Machine-learning estimates, not calculations

Crystal, Functional, Remark, Work of separation [J/m²]
ditungsten boride (211) covered by platinum(110), estimated r2SCAN+rVV10, -, 5.29
molybdenum monocarbide (10-10) covered by Pd3S(001), estimated r2SCAN+rVV10, -, 3.23
tetragonal barium titanate (100) covered by ZrRh3(100), estimated r2SCAN+rVV10, this method failed a lab check: work of separation, 3.04
lanthanum zirconate (110) covered by lithium bromide (110), estimated r2SCAN+rVV10, -, 0.63
YPd3(111) covered by PdCu3(111), estimated r2SCAN+rVV10, -, 3.17
Sr-terminated SrVO3(001) (cubic perovskite structure)–CuZn(110) interface, estimated r2SCAN+rVV10, "this method has passed no lab check, and failed one on pairs that react", 0.96
indium arsenide (100) covered by titanium monoboride (001), estimated r2SCAN+rVV10, this method failed a lab check: work of separation, 2.74
scandium aluminate (110) covered by Ta2Ni(110), estimated r2SCAN+rVV10, this method failed a lab check: work of separation, 3.1
cubic strontium zirconate (100) covered by body-centered cubic tungsten(100), estimated r2SCAN+rVV10, this method failed a lab check: work of separation, 2.26
Pm-3m PdCu3(110) on P63/mmc Dy(0001), estimated r2SCAN+rVV10, -, 3.65
ScPtSb(110) covered by RbSmO2(10-14), estimated r2SCAN+rVV10, -, 0.99
iron diarsenide (001) covered by niobium gallium carbide (0001), estimated r2SCAN+rVV10, this method failed a lab check: work of separation, 4.45
Na2PtO2(001) covered by copper diselenide (010), estimated r2SCAN+rVV10, this method failed a lab check: work of separation, 0.53
Pm-3m VIr3(110) on Pnma GeSe(001), estimated r2SCAN+rVV10, this method failed a lab check: work of separation, 2.75
calcium telluride (100) covered by ScAuSn(100), estimated r2SCAN+rVV10, -, 1.22
niobium nitride (110) (rock salt structure)–platinum(111) interface, estimated r2SCAN+rVV10, "this method has passed no lab check, and failed one on pairs that react", 4.32
Ti-terminated pentatitanium trisilicide (10−11) (Mn5Si3 structure)–AgMg(110) interface, estimated r2SCAN+rVV10, "this method has passed no lab check, and failed one on pairs that react", 2.32
Pm-3n V3Sn(111) on I41/amd Sn(101), estimated r2SCAN+rVV10, -, 2.83
MgBe2N2(0001) covered by copper(110), estimated r2SCAN+rVV10, this method failed a lab check: work of separation, 1.47
iridium(111) covered by CuAl(001), estimated r2SCAN+rVV10, -, 4.44
Mn2Au(001) covered by FeNi(101), estimated r2SCAN+rVV10, -, 3.55
I4/mmm In(101) on R-3m RbDyO2(10-14), estimated r2SCAN+rVV10, this method failed a lab check: work of separation, 0.67
LaRh(111) covered by gold(111), estimated r2SCAN+rVV10, -, 2.38
sodium chloride (100) covered by ruthenium diarsenide (101), estimated r2SCAN+rVV10, -, 0.34
palladium diarsenide (111) covered by Hf3Al3C5(0001), estimated r2SCAN+rVV10, -, 2.8
magnesium silicon nitride (010) covered by calcium molybdate (001), estimated r2SCAN+rVV10, -, 1.9
cesium dichloroiodide (01-12) covered by gallium arsenide (110), estimated r2SCAN+rVV10, -, 0.37
P6422 TaSi2(0001) on Fm-3m K2Se(111), estimated r2SCAN+rVV10, this method failed a lab check: work of separation, 0.46
magnesium oxide (001) (rock salt structure)–cadmium(0001) interface, estimated r2SCAN+rVV10, this method failed a lab check: a work of adhesion's change between two substrates, 0.45
tantalum(100) covered by BaNb4O6(001), estimated r2SCAN+rVV10, -, 2.47
Im-3m Mo(110) on Pnma CoB(210), estimated r2SCAN+rVV10, -, 5.17
I41/a CaWO4(112) on P3221 CaIr2P2(10-10), estimated r2SCAN+rVV10, -, 1.1